{"compound": "Ba2CuScTe4", "space_group": "P4/mmm", "method": "ML-r2SCAN+U+rVV10", "modulus of elasticity in shear [GPa]": 21.2}
{"compound": "LaNa6ThS8", "space_group": "Pm-3", "method": "ML-DFT-PBEsol", "modulus of elasticity in shear [GPa]": 18.4}
{"compound": "Se2SbP", "space_group": "R3m", "method": "ML-DFT-r2SCAN", "modulus of elasticity in shear [GPa]": 11.0}
{"compound": "RbNa6Al2Cr9S20", "space_group": "R3m", "method": "ML-r2SCAN+D4", "modulus of elasticity in shear [GPa]": 33.1}
{"compound": "Y3Zr8Co", "space_group": "P3m1", "method": "ML-DFT-r2SCAN", "modulus of elasticity in shear [GPa]": 32.2}
{"compound": "Mn4P3Au2", "space_group": "P1", "method": "ML-DFT-r2SCAN", "modulus of elasticity in shear [GPa]": 34.9}
{"compound": "CdCaSeS", "space_group": "P3m1", "method": "ML-DFT-r2SCAN", "modulus of elasticity in shear [GPa]": 12.7}
{"compound": "Ru2Pd3Sb5", "space_group": "I4/mmm", "method": "ML-r2SCAN+rVV10", "modulus of elasticity in shear [GPa]": 47.5}